amorphous Si54Zr33Ge13 oxide
functional: ML-r2SCAN+rVV10
remark: a learned potential made the glass
Young modulus: 72 GPa

amorphous Al42B26Fe32
functional: ML-DFT-r2SCAN
remark: a learned potential made the glass; the modulus is about 15% above a fully relaxed glass's
Young modulus: 164 GPa

Nb–Mg–Al–O glass (16.5 at.% Nb, 12.9 at.% Mg, 6.5 at.% Al and 64 at.% O)
functional: ML-r2SCAN+rVV10
remark: a learned potential made the glass
Young modulus: 102 GPa

InGeTeSe glass (atomic ratio In:Ge:Te:Se = 10:24:4:62)
functional: ML-r2SCAN+rVV10
remark: a learned potential made the glass
Young modulus: 19.4 GPa

Si–Ca–B–O glass (17.9 at.% Si, 12 at.% Ca, 8.9 at.% B and 61.2 at.% O)
functional: ML-r2SCAN+rVV10
remark: a learned potential made the glass
Young modulus: 61 GPa

glassy NbMoB (atomic ratio Nb:Mo:B = 43:33:24)
functional: ML-DFT-r2SCAN
remark: a learned potential made the glass; the modulus is about 15% above a fully relaxed glass's
Young modulus: 189 GPa

SiTeSe glass (atomic ratio Si:Te:Se = 44:31:25)
functional: ML-r2SCAN+rVV10
remark: a learned potential made the glass
Young modulus: 23.3 GPa

amorphous Si91Sr9 oxynitride with 79% N
functional: ML-r2SCAN+rVV10
remark: a learned potential made the glass
Young modulus: 188 GPa

Si–B–O–N glass (33 at.% Si, 1.7 at.% B, 58.8 at.% O and 6.5 at.% N)
functional: ML-r2SCAN+rVV10
remark: a learned potential made the glass
Young modulus: 79 GPa

Nb–Ti–Pb–Bi–O glass (13.4 at.% Nb, 10.4 at.% Ti, 5.4 at.% Pb, 4.4 at.% Bi and 66.4 at.% O)
functional: ML-r2SCAN+rVV10
remark: a learned potential made the glass
Young modulus: 69 GPa

ZnTe glass (atomic ratio Zn:Te = 33:67)
functional: ML-r2SCAN+rVV10
remark: a learned potential made the glass
Young modulus: 26.9 GPa

TiGeSbSe glass (atomic ratio Ti:Ge:Sb:Se = 38:37:12:13)
functional: ML-r2SCAN+rVV10
remark: a learned potential made the glass
Young modulus: 79 GPa

Al–Bi–P–O glass (18.9 at.% Al, 13.6 at.% Bi, 5.3 at.% P and 62.1 at.% O)
functional: ML-r2SCAN+rVV10
remark: a learned potential made the glass
Young modulus: 74 GPa

P–B–O glass (18 at.% P, 14.8 at.% B and 67.2 at.% O)
functional: ML-r2SCAN+rVV10
remark: a learned potential made the glass
Young modulus: 49.7 GPa

Na–Si–Al–O glass (20.5 at.% Na, 18.3 at.% Si, 5.8 at.% Al and 55.5 at.% O)
functional: ML-r2SCAN+rVV10
remark: a learned potential made the glass
Young modulus: 54 GPa

Ta–La–O glass (24.7 at.% Ta, 5.4 at.% La and 69.9 at.% O)
functional: ML-r2SCAN+rVV10
remark: a learned potential made the glass
Young modulus: 86 GPa

Ti–Al–Ta–O glass (23.8 at.% Ti, 8.6 at.% Al, 2.1 at.% Ta and 65.6 at.% O)
functional: ML-r2SCAN+rVV10
remark: a learned potential made the glass
Young modulus: 131 GPa

Al–Si–O–N glass (19.9 at.% Al, 19.9 at.% Si, 40.9 at.% O and 19.2 at.% N)
functional: ML-r2SCAN+rVV10
remark: a learned potential made the glass
Young modulus: 156 GPa

amorphous Ga81Si19 oxide
functional: ML-r2SCAN+rVV10
remark: a learned potential made the glass
Young modulus: 99 GPa

glassy Fe9P
functional: ML-DFT-r2SCAN
remark: a learned potential made the glass; the modulus is about 15% above a fully relaxed glass's
Young modulus: 145 GPa

Y–Ta–Ca–O glass (14.9 at.% Y, 14.2 at.% Ta, 6.4 at.% Ca and 64.4 at.% O)
functional: ML-r2SCAN+rVV10
remark: a learned potential made the glass
Young modulus: 99 GPa

amorphous Co96Hf4
functional: ML-DFT-r2SCAN
remark: a learned potential made the glass; the modulus is about 15% above a fully relaxed glass's
Young modulus: 159 GPa

GeSbTe glass (atomic ratio Ge:Sb:Te = 15:9:76)
functional: ML-r2SCAN+rVV10
remark: a learned potential made the glass
Young modulus: 20.2 GPa

Si:H glass (76 at.% Si and 24 at.% H, density 2.654 g/cm³)
functional: ML-r2SCAN+rVV10
remark: a learned potential made the glass
Young modulus: 135 GPa